Zr6Rh7Pt16 intermetallic [Fm-3m, No. 225] was studied in ML-DFT (r2SCAN), where its imaginary part of the interband dielectric function at 5 eV equals 9.
Hf3Sc2Ga6Bi3Au2 [I-42m] was studied in ML-DFT (r2SCAN), where its imaginary part of the interband dielectric function at 5 eV equals 9.
Within ML-DFT (r2SCAN), In4CoPt4Au4 intermetallic [I4/mmm, No. 139] is found to have an imaginary part of the interband dielectric function at 5 eV of 6.5.
Within ML-DFT (r2SCAN), NiCu3Ga32V6Ta2 [P4/mmm, No. 123] is found to have an imaginary part of the interband dielectric function at 5 eV of 12.